Surrogate-model predictions

ML-r2SCAN+rVV10 run on P6322 Ni3N(0001) on Fm-3m PbSe(111) (remark: this method failed a lab check: work of separation) finished: work of separation = 1.1 J/m²
ML-r2SCAN+rVV10 run on Pnma Ca2Sn(001) on Pnma SnS(100) finished: work of separation = 0.8 J/m²
ML-r2SCAN+rVV10 run on C2/c Ta2O5(100) on P4/mmm Ca3BN3(110) finished: work of separation = 1.6 J/m²
ML-r2SCAN+rVV10 run on AgScSe2(10-10)/CdAs2O6(10-11) stack finished: work of separation = 1.2 J/m²
ML-r2SCAN+rVV10 run on Cu(111)/NdPdBi(110) stack (remark: this method failed a lab check: work of separation) finished: work of separation = 2.1 J/m²
ML-r2SCAN+rVV10 run on Pnma Ni2Si(100) on C2/m Ca3V2O8(100) (remark: this method failed a lab check: work of separation) finished: work of separation = 1.3 J/m²
ML-r2SCAN+rVV10 run on P-3m1 Ta2C(0001) on P63/mmc AuSn(10-10) finished: work of separation = 3.3 J/m²
ML-r2SCAN+rVV10 run on PdTe(10-10)/CsGeI3(11-20) stack (remark: this method failed a lab check: work of separation) finished: work of separation = 0.3 J/m²
ML-r2SCAN+rVV10 run on I4/mcm Co2B(101) on I4/mmm ZrAl3(001) finished: work of separation = 4.2 J/m²
ML-r2SCAN+rVV10 run on TiH2(101)/PtSi(100) stack finished: work of separation = 2.1 J/m²
ML-r2SCAN+rVV10 run on ErMg(110)/hexagonal La(0001) stack finished: work of separation = 1.8 J/m²
ML-r2SCAN+rVV10 run on PrMg(110)/Ag2F(10-10) stack finished: work of separation = 3.1 J/m²
ML-r2SCAN+rVV10 run on V3Sn(100)/ZnIn2Se4(001) stack (remark: this method failed a lab check: work of separation) finished: work of separation = 2.3 J/m²
ML-r2SCAN+rVV10 run on I4/mmm Y2BiO2(001) on Fm-3m Be2C(111) (remark: this method failed a lab check: work of separation) finished: work of separation = 1.1 J/m²
ML-r2SCAN+rVV10 run on Sr2TiO4(001)/BaWO4(112) stack finished: work of separation = 0.8 J/m²
ML-r2SCAN+rVV10 run on InP(110)/Li2Te(110) stack finished: work of separation = 0.5 J/m²
ML-r2SCAN+rVV10 run on VRh3(110)/LaMg2(110) stack finished: work of separation = 4 J/m²
ML-r2SCAN+rVV10 run on AuSn(10-11)/hexagonal Co(0001) stack finished: work of separation = 2.8 J/m²
ML-r2SCAN+rVV10 run on ScGe(010)/Ti2C(100) stack finished: work of separation = 2.2 J/m²
ML-r2SCAN+rVV10 run on MgSc2S4(100)/Sr2ZnN2(001) stack finished: work of separation = 1 J/m²
ML-r2SCAN+rVV10 run on Ti(0001)/B-terminated Mo2B(001) stack (remark: this method has passed no lab check, and failed one on pairs that react) finished: work of separation = 5.5 J/m²
ML-r2SCAN+rVV10 run on ThTe(100)/Pd20Te7(01-12) stack finished: work of separation = 4.2 J/m²
ML-r2SCAN+rVV10 run on Mo3Ga(100)/TiSi(110) stack finished: work of separation = 4.5 J/m²
ML-r2SCAN+rVV10 run on BaAl2O4(0001)/Cu2O(111) stack finished: work of separation = 1.7 J/m²